Surrogate-model predictions

When cubic Pb(111)/hexagonal NiAs(10-11) is calculated with ML-r²SCAN+rVV10, the interfacial work of separation is 1.7 J/m^2.